formula, space group, theory, logarithmic derivative of the magnetic moment with respect to volume
Fe2W2O5Cl2, P-4, ML-r²SCAN, 0.12
GeIrZn2, I4/mmm, ML-r²SCAN, 1.27
Sr2MnPd3Sn4, P-4m2, ML-r²SCAN, 0.33
CoFe3(P2O7)2, P21/c, ML-r²SCAN+U, 0.02